Surrogate-model predictions

Calculations on the As_C-V_C pair carrying total charge +1 in SiC (4H) with ML-r2SCAN yield a diffusion barrier of 5.37 eV.

Calculations on As_O + V_O complex, q = -1 in polar orthorhombic HfO2 with ML-r2SCAN yield an energy barrier for diffusion (excluding formation) of 2.97 eV.

With estimated HSE06, we obtain for N interstitial in the -3 charge state in rutile GeO2 a long-range migration barrier of 1.61 eV.

With ML-r2SCAN, we obtain for the interstitial Ta atom in the 0 charge state in ZnTe (zinc-blende) an energy barrier for diffusion (excluding formation) of 1.31 eV.

Calculations on the In interstitial carrying total charge +1 in LiTaO3 (R3c) (rhombohedral) with estimated HSE06 yield a rate-limiting migration barrier of 1.2 eV.

With estimated HSE06, we obtain for copper migration by the vacancy mechanism in GaSb (F-43m) (zinc-blende, on Ga's site, paired with a vacancy of Ga, charge -2) a migration barrier of 1.52 eV.

Calculations on O_i(0) in GaAs (F-43m) (zinc-blende) with surrogate HSE06 yield an energy barrier for diffusion (excluding formation) of 2.04 eV.

With estimated r2SCAN, we obtain for the -5 state of vacancy-assisted Li on Al sites (with V_Al) in AlAs (zinc-blende) an activation energy for migration of 1.69 eV.

With estimated r2SCAN, we obtain for vacancy-mediated Zn_C (V_C partner) in TaC (rock-salt) a migration barrier of 4.04 eV.

Calculations on Ga_Ge bound to a nearest-neighbour Ge vacancy in charge state +1 in germanium with ML-predicted r2SCAN yield an activation energy for migration of 1.2 eV.

With surrogate r2SCAN, we obtain for Fe atom at an interstitial site carrying total charge +1 in rock-salt MgO a migration barrier of 0.27 eV.

With ML-estimated r2SCAN, we obtain for Mo migration by the interstitial mechanism in In2O3 (Ia-3) (bixbyite, charge +2) a migration enthalpy of 1.6 eV.